Machine-learning estimates, not calculations

Formula & Space group & System & Functional & Remark & Result \\
\hline
wurtzite AlN & P63mc & Ga on N's site next to Hf on Al's site & estimated DFT-HSE06 & shallow levels aren't counted & transition level above valence band (0/-1) 3.84 eV \\
diamond cubic Si & Fd-3m & Pt on Si's site next to interstitial Be & ML-predicted DFT-HSE06 & - & binding energy (positive if they attract) (Pt_Si(-1) + Be_i(0) → Pt_Si–Be_i(-1)) 1.17 eV \\
carbon & Fd$\bar{3}$m & ($\mathrm{K_{i}}$–$\mathrm{Te_{C}}$) defect complex & ML-predicted DFT-HSE06 & shallow levels aren't counted & transition level above valence band (+2/+1) 2.08 eV \\
4H-SiC & P63mc & Au on Si's site next to vanadium (V, which isn't a vacancy) on Si's site & estimated DFT-HSE06 & - & binding energy (positive if they attract) (Fermi level at the valence band's top) 0.24 eV \\
monoclinic zirconium dioxide & - & ($\mathrm{N_{i}}$–$\mathrm{Ga_{Zr}}$) defect complex & ML-DFT-HSE06 & shallow levels aren't counted & transition level above valence band (+4/+2) 0.45 eV \\
zircon (ZrSiO$_{4}$) & - & ($\mathrm{Vac_{Si}}$–$\mathrm{Ti_{Zr}}$) defect complex & surrogate DFT-HSE06 & shallow levels aren't counted & transition level above valence band (-1/-4) 2.93 eV \\
monoclinic HfO2 & P21/c & vacancy of O next to interstitial Li & ML-estimated DFT-HSE06 & - & binding energy (positive if they attract) (between neutral defects) 1.35 eV \\
hafnon (hafnium silicate) & - & ($\mathrm{W_{Si}}$–$\mathrm{La_{Hf}}$) defect complex & surrogate DFT-HSE06 & - & binding energy (positive if they attract) (between neutral defects) 4.15 eV \\
rutile germania & P4$_{2}$/mnm & ($\mathrm{Sb_{Ge}}$–$\mathrm{C_{O}}$) defect complex & ML-estimated DFT-HSE06 & shallow levels aren't counted & transition level below conduction band (+3/+1) 2.32 eV \\
zinc-blende ZnS & F$\bar{4}$3m & ($\mathrm{Na_{Zn}}$–$\mathrm{C_{S}}$) defect complex & ML-DFT-HSE06 & shallow levels aren't counted & transition level below conduction band (+2/+1) 3.31 eV \\
B4 zinc oxide & - & ($\mathrm{Re_{Zn}}$–$\mathrm{In_{Zn}}$) defect complex & estimated DFT-HSE06 & - & binding energy (positive if they attract) (In_Zn(+1) + Re_Zn(+3) → In_Zn–Re_Zn(+4)) -1.35 eV \\
cuprite copper(I) oxide & - & ($\mathrm{Vac_{O}}$–$\mathrm{La_{Cu}}$) defect complex & surrogate DFT-HSE06 & - & binding energy (positive if they attract) (Fermi level at mid-gap) 0.48 eV \\
beta-silicon nitride & - & ($\mathrm{Y_{Si}}$–$\mathrm{Hf_{Si}}$) defect complex & surrogate DFT-HSE06 & - & binding energy (positive if they attract) (between neutral defects) 0.24 eV \\
theta-aluminum oxide & - & ($\mathrm{Vac_{Al}}$–$\mathrm{Al_{O}}$) defect complex & ML-DFT-HSE06 & - & binding energy (positive if they attract) (between neutral defects) 10.95 eV \\
ordered Hf$_{0.5}$Zr$_{0.5}$O$_{2}$ & Pc & ($\mathrm{W_{Zr}}$–$\mathrm{Al_{Hf}}$) defect complex, ordered alloy structure & ML-DFT-HSE06 & shallow levels aren't counted & transition level above valence band (0/-1) 3.82 eV \\
2H-molybdenum disulphide & P6$_{3}$/mmc & ($\mathrm{Ta_{Mo}}$–$\mathrm{B_{Mo}}$) defect complex & ML-estimated DFT-HSE06 & - & binding energy (positive if they attract) (B_Mo(-1) + Ta_Mo(-1) → B_Mo–Ta_Mo(-2)) -0.31 eV \\